RhSi4 [P3_121]; ML-r2SCAN; ω_p 2.13 eV